Machine-learning estimates, not calculations

1. 3C-SiC, diffusion of the Mn_Si-v_Si complex, q = +1: ML-estimated r2SCAN migration barrier 5.9 eV
2. wurtzite GaN in P63mc, Br on N's site next to interstitial N: estimated HSE06 (remark: shallow levels aren't counted) (2+/+) thermodynamic transition level above the valence band edge 0.52 eV
3. monoclinic HfO2, copper–hafnium defect pair (Cu_i–Hf_i): ML-HSE06 Eb (positive means attraction) for Cu_i^{•} + Hf_i^{•} -> (Cu_i-Hf_i)^{••} 0.61 eV
4. monoclinic Ga2O3, lutetium–tin defect pair (Lu_Ga–Sn_Ga): ML-estimated HSE06 Eb (positive means attraction) for Lu_Ga^{×} + Sn_Ga^{•} -> (Lu_Ga-Sn_Ga)^{•} -0.04 eV